These calculated values have been blurred a little, so none is exact

| Crystal | Space group | Case | Theory | Remark | Result |
|---|---|---|---|---|---|
| zinc-blende InP | F-43m | Mg on In's site next to interstitial H | approximate HSE06 | - | E_b for neutral defects (isolated defects minus complex) 2.44 eV |
| wurtzite aluminum nitride | P6_3mc | Sn hopping between interstitial positions, q = +4 | approximate HSE06 | r2SCAN's barrier changed by -0.40 eV from the smaller supercell to the larger, so it may not be converged in the cell's size; In r2SCAN a form with the displaced host atom further from the guest, or the host further rearranged, lies up to 0.5 eV below the lowest compact form | migration barrier in the (0 0 1) plane 2.8 eV |
| 4H-silicon carbide | P6_3mc | Ga replacing Si neighboring the C self-interstitial (Ga(Si)–C(i)) | approximate HSE06 | - | E_c − ε(0/+) 1.59 eV |
| monoclinic gallium oxide | - | F replacing O neighboring Li replacing Ga (FO–LiGa) | approximate HSE06 | - | E_b for neutral defects (isolated defects minus complex) 4.09 eV |
| diamond-cubic Ge | Fd-3m | S on Ge's site next to interstitial O | approximate HSE06 | - | ε(+/2+) − E_v -0.23 eV |
| c-silicon | - | substitutional B dopant neighboring a Cr interstitial (B(Si)–Cr(i)) | approximate HSE06 | - | E_b for Fermi energy at mid-gap (isolated defects minus complex) 0.31 eV |
| wurtzite zinc oxide | - | Li replacing Zn neighboring Si replacing Zn (LiZn–SiZn) | approximate HSE06 | Li_Zn probably holds its hole too weakly here | E_b for (Li(Zn)-Si(Zn))[+] from Li(Zn)[−] + Si(Zn)[2+] (isolated defects minus complex) 0.94 eV |
| HZO (HfZrO4) | Pc | Al replacing Zr neighboring a missing O atom (AlZr–VO), ordered mixed crystal | approximate HSE06 | - | E_b for neutral defects (isolated defects minus complex) 3.96 eV |
| carbon (C) | Fd-3m | substitutional As dopant (AsC) | approximate HSE06 | - | ε(0/+) − E_v 5.38 eV |
| wurtzite gallium nitride | P6_3mc | Li replacing Ga neighboring Mn replacing Ga (LiGa–MnGa) | approximate HSE06 | - | E_b for (Li(Ga)-Mn(Ga))[+] from Li(Ga)[0] + Mn(Ga)[+] (isolated defects minus complex) 1.45 eV |
| zinc blende gallium antimonide | - | Te replacing Sb neighboring Te replacing Sb (TeSb–TeSb) | approximate HSE06 | - | E_b for Fermi energy at the valence band edge (isolated defects minus complex) -0.22 eV |
| alpha-alumina | R-3c | La replacing Al neighboring a H interstitial (La(Al)–H(i)) | approximate HSE06 | the host may rearrange around La_Al–H_i(+3) | ε(2+/3+) − E_v 0.24 eV |